Q: What does ML-r2SCAN give for the ZrO$_2$–crystalline Mo$_3$Co interface (remark: a learned potential made the glass)?
A: The rigid work of separation is 2.9 J/m2.

Q: What does ML-r2SCAN give for the HfO$_2$–crystalline Zr$_3$HfN$_4$ interface, interfacial oxygen 4.5 nm⁻² (remark: a learned potential made the glass)?
A: The rigid work of separation is 4.9 J/m2.

Task: estimate the ML-r2SCAN result for RuW on amorphous Al2O3 with 4.5 O/nm² between them (remark: a learned potential made the glass).
Answer: rigid work of separation 2.1 J/m2

Task: estimate the ML-r2SCAN result for the HfO$_2$–BaCr interface (remark: a learned potential made the glass).
Answer: rigid work of separation 2.4 J/m2

Q: What does ML-r2SCAN give for Lu3Pb on amorphous ZrO2 (remark: a learned potential made the glass)?
A: The rigid work of separation is 4.0 J/m2.

Task: estimate the ML-r2SCAN result for the SiO$_2$–Ir$_3$Mo interface (remark: a learned potential made the glass).
Answer: rigid work of separation 0.9 J/m2

Task: estimate the ML-r2SCAN result for the ZrO$_2$–crystalline IrNi interface, interfacial oxygen 2 nm⁻² (remark: a learned potential made the glass).
Answer: rigid work of separation 2.0 J/m2

Task: estimate the ML-r2SCAN result for the ZrO$_2$–crystalline W$_3$YN$_4$ interface (remark: a learned potential made the glass).
Answer: rigid work of separation 2.3 J/m2

Q: What does ML-r2SCAN give for the HfO$_2$–Sc$_3$Au interface, interfacial oxygen 2 nm⁻² (remark: a learned potential made the glass)?
A: The rigid work of separation is 4.1 J/m2.

Q: What does ML-r2SCAN give for Pb3Ga on amorphous Al2O3 with 7 O/nm² between them (remark: a learned potential made the glass)?
A: The rigid work of separation is 2.5 J/m2.

Q: What does ML-r2SCAN give for the ZrO$_2$–Fe$_3$Mg interface (remark: a learned potential made the glass)?
A: The rigid work of separation is 2.2 J/m2.

Task: estimate the ML-r2SCAN result for the Al$_2$O$_3$–largely disordered HfRu interface, interfacial oxygen 2 nm⁻² (remark: a learned potential made the glass).
Answer: rigid work of separation 3.7 J/m2

Q: What does ML-r2SCAN give for crystalline Ti3RhC4 on amorphous HfO2 with 2 O/nm² between them (remark: a learned potential made the glass)?
A: The rigid work of separation is 3.6 J/m2.

Task: estimate the ML-r2SCAN result for BaCo on amorphous ZrO2 (remark: a learned potential made the glass).
Answer: rigid work of separation 2.5 J/m2

Task: estimate the ML-r2SCAN result for the ZrO$_2$–IrZn interface (remark: a learned potential made the glass).
Answer: rigid work of separation 1.4 J/m2

Task: estimate the ML-r2SCAN result for the ZrO$_2$–Sb$_3$Al interface (remark: a learned potential made the glass).
Answer: rigid work of separation 1.4 J/m2

Q: What does ML-r2SCAN give for the HfSiO$_4$–Sb$_3$Au interface (remark: a learned potential made the glass)?
A: The rigid work of separation is 0.2 J/m2.

Task: estimate the ML-r2SCAN result for the Al$_2$O$_3$–OsTi interface (remark: a learned potential made the glass).
Answer: rigid work of separation 3.0 J/m2

Task: estimate the ML-r2SCAN result for the HfO$_2$–LuW interface (remark: a learned potential made the glass).
Answer: rigid work of separation 3.6 J/m2

Q: What does ML-r2SCAN give for the SiO$_2$–crystalline HfC interface (remark: a learned potential made the glass)?
A: The rigid work of separation is 1.0 J/m2.

Task: estimate the ML-r2SCAN result for the ZrO$_2$–Zn$_3$Ir interface (remark: a learned potential made the glass).
Answer: rigid work of separation 1.2 J/m2

Q: What does ML-r2SCAN give for the ZrO$_2$–CdSi interface (remark: a learned potential made the glass)?
A: The rigid work of separation is 1.0 J/m2.

Q: What does ML-r2SCAN give for the Al$_2$O$_3$–Os$_3$Ir interface (remark: a learned potential made the glass)?
A: The rigid work of separation is 1.7 J/m2.

Q: What does ML-r2SCAN give for Cr3La on amorphous ZrO2 (remark: a learned potential made the glass)?
A: The rigid work of separation is 3.2 J/m2.

Task: estimate the ML-r2SCAN result for the HfO$_2$–largely disordered ZnPt interface (remark: a learned potential made the glass).
Answer: rigid work of separation 1.7 J/m2

Q: What does ML-r2SCAN give for the Al$_2$O$_3$–CoZn interface (remark: a learned potential made the glass)?
A: The rigid work of separation is 0.8 J/m2.

Q: What does ML-r2SCAN give for largely disordered MgCu on amorphous ZrO2 (remark: a learned potential made the glass)?
A: The rigid work of separation is 2.6 J/m2.

Task: estimate the ML-r2SCAN result for Ba3Ti on amorphous ZrO2 with 4.5 O/nm² between them (remark: a learned potential made the glass).
Answer: rigid work of separation 3.3 J/m2

Q: What does ML-r2SCAN give for the HfO$_2$–Sb$_3$Mo interface, interfacial oxygen 4.5 nm⁻² (remark: a learned potential made the glass)?
A: The rigid work of separation is 1.8 J/m2.

Task: estimate the ML-r2SCAN result for the Al$_2$O$_3$–BiY interface (remark: a learned potential made the glass).
Answer: rigid work of separation 1.5 J/m2

Task: estimate the ML-r2SCAN result for the ZrO$_2$–RuSr interface (remark: a learned potential made the glass).
Answer: rigid work of separation 2.6 J/m2

Q: What does ML-r2SCAN give for the HfO$_2$–Sc$_3$Ni interface (remark: a learned potential made the glass)?
A: The rigid work of separation is 4.0 J/m2.